Surrogate-model predictions

Compound  Theory  Remark  Result
Ni(111) covered by Mn3Ga(001)  ML-r2SCAN+rVV10  -  work of interfacial separation 4.22 J m⁻²
KMgF3(110) covered by orthorhombic CsPbBr3(010)  ML-r2SCAN+rVV10  -  work of interfacial separation 0.41 J m⁻²
CdCl2(0001) covered by TiSi2(001) [Cmcm]  ML-r2SCAN+rVV10  this method failed a lab check: work of separation  work of interfacial separation 0.28 J m⁻²
Ag(001) on Na2O(110) (antifluorite type)  ML-r2SCAN+rVV10  this method failed a lab check: a work of adhesion's change between two substrates  work of separation (WoS) 0.95 J m⁻²
CuRhO2(10-14) covered by Pd4S(100)  ML-r2SCAN+rVV10  this method failed a lab check: work of separation  work of interfacial separation 2.07 J m⁻²
CaWO4(001) covered by Bi2GeTe4(0001)  ML-r2SCAN+rVV10  -  work of interfacial separation 0.26 J m⁻²
CoSn(10-10) covered by Er(0001)  ML-r2SCAN+rVV10  -  work of interfacial separation 3.32 J m⁻²
Cu2HgSiTe4(110) covered by ThCl4(101)  ML-r2SCAN+rVV10  -  work of interfacial separation 0.34 J m⁻²
CoF2(110) covered by MgSe2(110)  ML-r2SCAN+rVV10  -  work of interfacial separation 1.3 J m⁻²
Pnma Ir2Si(100) on Fd-3m Bi2Ir2O7(110)  ML-r2SCAN+rVV10  -  work of interfacial separation 2.66 J m⁻²
ZnSb2O6(100) covered by RhSi(100)  ML-r2SCAN+rVV10  this method failed a lab check: work of separation  work of interfacial separation 2.27 J m⁻²
PdHg(110) covered by NbTe2(20-1)  ML-r2SCAN+rVV10  -  work of interfacial separation 0.91 J m⁻²
AlN(0001)A covered by NbB2(0001)  ML-r2SCAN+rVV10  this method failed a lab check: work of separation  work of interfacial separation 4.4 J m⁻²
I4/mmm NbPd3(001) on Pm-3m LaPb3(100)  ML-r2SCAN+rVV10  -  work of interfacial separation 2.46 J m⁻²
IrF3(10-11) covered by V3Sn(100)  ML-r2SCAN+rVV10  this method failed a lab check: work of separation  work of interfacial separation 4.24 J m⁻²
TiW(110) [bcc (110)] covered by LaSb(100)  ML-r2SCAN+rVV10  -  work of interfacial separation 2.09 J m⁻²
Ni3C(01-12) covered by Pd(110)  ML-r2SCAN+rVV10  -  work of interfacial separation 3.86 J m⁻²
Ti3SiC2(0001) covered by Pd7Se4(110)  ML-r2SCAN+rVV10  -  work of interfacial separation 4.49 J m⁻²
Os(0001) on YB2(10−11) (aluminium diboride type)  ML-r2SCAN+rVV10  this method has passed no lab check, and failed one on pairs that react  work of separation (WoS) 4.08 J m⁻²
TmTl(111) covered by Pt2Te3(0001)  ML-r2SCAN+rVV10  -  work of interfacial separation 1.65 J m⁻²
Ca(001) on GeO2(0001) (quartz structure)  ML-r2SCAN+rVV10  this method failed a lab check: a work of adhesion's change between two substrates  work of separation (WoS) 2.41 J m⁻²
NdTe(100) covered by YGe3(010)  ML-r2SCAN+rVV10  -  work of interfacial separation 1.57 J m⁻²
Nb3Se4(10-10) covered by Ta2N(10-10)  ML-r2SCAN+rVV10  -  work of interfacial separation 1.96 J m⁻²
HgCdTe2(100) [zincblende (110)] covered by ZnSnP2(110)  ML-r2SCAN+rVV10  -  work of interfacial separation 0.58 J m⁻²
hexagonal CdSe(11-20) covered by Cr(110)  ML-r2SCAN+rVV10  this method failed a lab check: work of separation  work of interfacial separation 1.79 J m⁻²
6H SiC(0001)A covered by AlN(0001)A  ML-r2SCAN+rVV10  -  work of interfacial separation 4.97 J m⁻²
rhombohedral MoS2(0001) covered by TaS2(0001)  ML-r2SCAN+rVV10  this method failed a lab check: work of separation  work of interfacial separation 0.39 J m⁻²
La10Si8O3(10-10) covered by Ga(100)  ML-r2SCAN+rVV10  -  work of interfacial separation 1.95 J m⁻²
P63/mmc NbSe2(0001) on R-3m Bi(01-15)  ML-r2SCAN+rVV10  -  work of interfacial separation 0.47 J m⁻²